Machine-learning estimates, not calculations

tetragonal SrTiO3 (space group I4/mcm), In on Ti's site next to interstitial C by surrogate HSE06 (remark: shallow levels aren't counted) → (0/-1) CTL below the CBM 0.5 eV
4H-silicon carbide (space group #186), complex of a vanadium atom occupying a silicon lattice site and interstitial sodium by estimated HSE06 → binding energy Eb (energy cost of separating the pair) for neutral pair from neutral constituents 2.1 eV
monoclinic HfO2 (space group P21/c), vacancy of Hf next to interstitial Cu by ML-predicted HSE06 (remark: shallow levels aren't counted) → (-1/-2) CTL above the VBM 1.9 eV
silicon, Sb_Si-Cu_i pair by surrogate HSE06 → binding energy Eb (energy cost of separating the pair) for (Sb_Si-Cu_i) (q = +2) formed from Sb_Si (q = +1) + Cu_i (q = +1) -0.4 eV
LAO (space group #167), selenium diffusing interstitially, rhombohedral, q = -2 by ML-predicted r2SCAN → migration barrier 1.4 eV
gallium(III) arsenide, Hf_Ga-Zn_Ga pair by surrogate HSE06 → binding energy Eb (energy cost of separating the pair) for (Hf_Ga-Zn_Ga) (q = 0) formed from Hf_Ga (q = +1) + Zn_Ga (q = -1) 0.32 eV
indium(III) oxide (space group #206), molybdenum diffusing interstitially, bixbyite, q = +2 by ML-r2SCAN → migration barrier 1.65 eV
indium(III) phosphide, Zr_In-V_P pair by estimated HSE06 → binding energy Eb (energy cost of separating the pair) for Fermi level in the middle of the gap -0.23 eV
zinc-blende ZnS (space group F-43m), Ag on Zn's site next to Si on Zn's site by surrogate HSE06 (remark: shallow levels aren't counted) → (+1/-1) CTL below the CBM 0.57 eV
TaN (space group P-6m2), vanadium migration by the vacancy mechanism, WC-type, on N's site, paired with a vacancy of N by ML-estimated r2SCAN → migration barrier 4.71 eV
rutile TiO2 (space group P42/mnm), F on O's site next to S on O's site by ML-estimated HSE06 (remark: shallow levels aren't counted) → (+5/+3) CTL above the VBM 1.25 eV
gallium(III) nitride, Re_Ga-Zn_Ga pair by ML-estimated HSE06 → binding energy Eb (energy cost of separating the pair) for (Re_Ga-Zn_Ga) (q = -1) formed from Re_Ga (q = 0) + Zn_Ga (q = -1) 0.19 eV
rutile germania (space group #136), Hf_Ge-Se_O pair by surrogate HSE06 (remark: shallow levels aren't counted) → (+2/+1) CTL below the CBM 2.85 eV
cubic Y2O3 (space group Ia-3), Al on Y's site next to C on Y's site by ML-predicted HSE06 (remark: shallow levels aren't counted) → (-3/-4) CTL below the CBM 0.28 eV
monoclinic zirconium dioxide (space group #14), C_Zr-Zn_Zr pair by ML-estimated HSE06 → binding energy Eb (energy cost of separating the pair) for (C_Zr-Zn_Zr) (q = -1) formed from C_Zr (q = 0) + Zn_Zr (q = -1) 0.99 eV
zinc(II) oxide, In_Zn-Zn_i pair by surrogate HSE06 → binding energy Eb (energy cost of separating the pair) for (In_Zn-Zn_i) (q = +3) formed from In_Zn (q = +1) + Zn_i (q = +2) -1.12 eV